Surrogate-model predictions for materials that may not exist (not calculations).

With ML-r²SCAN, we obtain for Mg4Cu2Sr9O14(100) (space group C2/m, no. 12) an ionization energy of 3.2 eV.
Calculations on C6H6CdINO3(001) (space group P-1, no. 2) with ML-r²SCAN yield an ionization energy of 6.1 eV.